Estimated by a model fitted to DFT

surrogate HSE06 gives the Br$_{O}$–Cu$_{Hf}$ center in hafnium oxide in #29 (remark: shallow levels aren't counted) a (3+/2+) defect level above the top of the valence band of 0.82 eV.

ML-predicted HSE06 predicts that F on Si's site next to interstitial Ni in 4H-SiC in P63mc has a binding energy for F$_{Si}$′ + Ni$_{i}$′ → (F$_{Si}$-Ni$_{i}$)′′ (positive = bound) of 2.58 eV.

ML-estimated HSE06 gives migration of the B interstitial in monoclinic zirconia (charge state +1) a migration barrier of 1.25 eV.

ML-estimated r²SCAN predicts that diffusion of Ga-site As via Ga vacancies in gallium nitride (charge state -1) has a migration barrier of 2.9 eV.

ML-estimated HSE06 gives the Li$_{Si}$–Zr$_{Si}$ center in alpha-quartz silica in #154 a binding energy for neutral pair from neutral constituents (positive = bound) of 1.69 eV.

ML-HSE06 predicts that Fe on Al's site next to Ti on Al's site in wurtzite AlN in P63mc has a binding energy for Fe$_{Al}$′ + Ti$_{Al}^{×}$ → (Fe$_{Al}$-Ti$_{Al}$)′ (positive = bound) of 0.35 eV.

estimated r²SCAN gives migration of the Ta interstitial in θ-alumina (charge state +3) a migration barrier of 1.68 eV.

ML-HSE06 predicts that Y on Ga's site next to a vacancy of Ga in β-Ga2O3 in C2/m (remark: shallow levels aren't counted) has a (2-/3-) defect level above the top of the valence band of 2.13 eV.

ML-HSE06 predicts that the I$_{O}$–Co$_{i}$ center in quartz-type germanium dioxide has a binding energy for neutral pair from neutral constituents (positive = bound) of 1.6 eV.